Output of a DFT surrogate for possibly hypothetical materials (not first-principles results).

| crystal | theory | remark | work of separation W_sep [J m⁻²] |
|---|---|---|---|
| film of trigonal SrMg2As2(0001) on rhombohedral LaAlO3(11-20) | ML-r2SCAN+rVV10 | this method failed a lab check | 0.99 |
| P-1 Te3SeO8(001) on P4/nmm BaHBr(001) | ML-r2SCAN+rVV10 | this method failed a lab check | 0.22 |
| film of face-centered cubic Au(111) on hexagonal BeO(0001)A | ML-r2SCAN+rVV10 | this method failed a lab check | 0.86 |
| P63/mmc BN(0001) on Fm-3m NaI(110), fit 3 | ML-r2SCAN+rVV10 | this method failed a lab check | 0.22 |
| Fm-3m ScS(100) on Cmce LaOS(201) | ML-r2SCAN+rVV10 | this method failed a lab check | 1.26 |
| film of α-Tl(0001) on cubic LaAlO3(110) | ML-r2SCAN+rVV10 | this method failed a lab check | 0.56 |
| film of trigonal SiO2(10-10) on monoclinic Y2SiO5(20-1) | ML-r2SCAN+rVV10 | this method failed a lab check | 2.76 |
| film of hexagonal perovskite Ba5Nb4O15(0001) on orthorhombic FeAl3Si2(001) | ML-r2SCAN+rVV10 | this method failed a lab check | 1.61 |
| R3m MoS2(0001) on P63/mmc Ru(10-10) | ML-r2SCAN+rVV10 | this method failed a lab check | 1.77 |
| film of tetragonal Co2B(101) on tetragonal Nb4N5(001) | ML-r2SCAN+rVV10 | this method failed a lab check | 3.00 |
| film of hexagonal YSi2(10-11) on trigonal CaMg2N2(0001) | ML-r2SCAN+rVV10 | this method failed a lab check | 0.94 |
| film of face-centered cubic Rh(110) on orthorhombic GdAlO3(100) | ML-r2SCAN+rVV10 | this method failed a lab check | 1.91 |
| film of cubic NaBr(100) on CsCl-type HoRh(110) | ML-r2SCAN+rVV10 | this method failed a lab check | 0.65 |
| R-3 La4Ti3O12(0001) on Im-3m Na(111) | ML-r2SCAN+rVV10 | this method failed a lab check | 1.03 |
| film of rhombohedral Ga7Te10(01-12) on cubic CaO(100), lattice match 2 | ML-r2SCAN+rVV10 | this method failed a lab check | 0.58 |
| P4/nmm Ba2OTe(001) on I-42d SiO2(100) | ML-r2SCAN+rVV10 | this method failed a lab check | 1.33 |